AlInN (Al fraction 0.5625)/GaN heterostructure (substrate: GaN(0001))
functional: ML-HSE06 + SOC
remark: this method failed a lab check
ΔE$_{c}$ (second layer relative to the first layer): 0.46 eV

GaPSb (Sb fraction 0.75)/In$_{0.9375}$Al$_{0.0625}$As$_{0.625}$P$_{0.375}$ heterostructure (substrate: GaSb(110))
functional: ML-HSE06 + SOC
remark: this method failed a lab check
ΔE$_{c}$ (second layer relative to the first layer): -0.43 eV

AlAs0.5Sb0.5/In0.625Al0.375P on GaSb(001)
functional: ML-HSE06 + SOC
remark: this method failed a lab check
ΔE$_{c}$ (second layer relative to the first layer): -0.19 eV

In0.1875Ga0.8125As/Al0.75Ga0.25As0.6875Sb0.3125 on Zn0.875Cd0.125Se(001)
functional: ML-HSE06 + SOC
remark: this method failed a lab check
ΔE$_{c}$ (second layer relative to the first layer): 0.50 eV